formula, symmetry, method, C33 [GPa]
WRh2Ir, Amm2, ML-r2SCAN meta-GGA, 575